Estimates for ideal, clean interfaces

AlB2-type ThNi2(0001) on hexagonal TiSe(10-10) / ML-predicted r²SCAN+rVV10 / work of separation 2.6 J/m²
Fm-3m Co2FeAl(111) on R-3m PtTe(0001) / ML-predicted r²SCAN+rVV10 / work of separation 2.5 J/m²
delafossite PtCoO2(0001) on rhombohedral Ba3Nb2O8(0001) / ML-predicted r²SCAN+rVV10 (remark: this method failed a lab check: work of separation) / work of separation 0.8 J/m²
D0a TaNi3(010) on hexagonal CrSb(10-10) / ML-predicted r²SCAN+rVV10 / work of separation 3.5 J/m²
hexagonal Zr(0001) on CrB-type NiB(111) / ML-predicted r²SCAN+rVV10 / work of separation 4.3 J/m²
Pm-3m SmRh(110) on Pm-3m Fe4N(100) / ML-predicted r²SCAN+rVV10 / work of separation 3.3 J/m²
body-centered tetragonal In(110) on orthorhombic CaTi2O4(021) / ML-predicted r²SCAN+rVV10 / work of separation 2 J/m²
cubic HoTl(110) on M'-GdTaO4(001) / ML-predicted r²SCAN+rVV10 (remark: this method failed a lab check: work of separation) / work of separation 1.6 J/m²
orthorhombic ScGe(001) on CsCl-type YbIn(100) / ML-predicted r²SCAN+rVV10 / work of separation 1.9 J/m²
CsCl-type YbIn(110) on rhombohedral Bi2Te2S(0001) / ML-predicted r²SCAN+rVV10 (remark: this method failed a lab check: work of separation) / work of separation 0.9 J/m²
monoclinic MgWO4(010) on cubic ErAuSn(110) / ML-predicted r²SCAN+rVV10 / work of separation 1.1 J/m²
tetragonal CuAu(110) on stannite Ag2ZnSnS4(103) / ML-predicted r²SCAN+rVV10 (remark: this method failed a lab check: work of separation) / work of separation 1.3 J/m²
tetragonal VNi3(101) on tetragonal Ni3P(101) / ML-predicted r²SCAN+rVV10 / work of separation 4.7 J/m²
cubic Ca3SnO(100) on trigonal CdAs2O6(10-10) / ML-predicted r²SCAN+rVV10 / work of separation 2 J/m²
monoclinic NbTe2(20-1) on CrB-type TaB(010) / ML-predicted r²SCAN+rVV10 / work of separation 2.5 J/m²
orthorhombic LaRh(010) on monoclinic Ni3Sn4(100) / ML-predicted r²SCAN+rVV10 / work of separation 2.2 J/m²